ML estimates for known or invented materials (not calculations):

When 88.9SiO2–11.1Al2O3 glass (mol%) is calculated with ML-hybrid DFT (HSE06) (remark: a learned potential made the glass), the estimated band gap (tail states included) is 6.1 eV.